Estimates, from a fitted model

"La₀.₅₃Sr₀.₄₇B₆ (lanthanum strontium boride)","ML-estimated thermionic work function","1.92 electron-volts"
Take the ML-estimated workfunction of intermetallic V₃Cu (Pm3̄n) to be 4.33 eV.